Task: estimate the ML-r2SCAN+rVV10 on a learned potential's paths result for interstitial phosphorus (Pᵢ) diffusion in Sr₅GeP₂ (space group Pna2₁, no. 33) (path: the easiest).
Answer: migration energy barrier 0.81 eV

Task: estimate the ML-r2SCAN on a learned potential's paths result for interstitial sulfur (Sᵢ) diffusion in Na₂SrSnS₄ (space group R3c, no. 161) (path: the easiest).
Answer: migration energy barrier 0.65 eV

Q: What does ML-r2SCAN on a learned potential's paths give for vacancy-mediated silicon self-diffusion in TeSi₂ (space group I4/mmm, no. 139) (path: the easiest)?
A: The migration energy barrier is 0.66 eV.

Q: What does ML-HSE06 on a learned potential's paths give for interstitial zinc (Znᵢ) diffusion in ordered ZnGeAs₀.₅P₁.₅ (space group C2, no. 5) (ion charge: 2, path: the easiest)?
A: The migration energy barrier is 0.42 eV.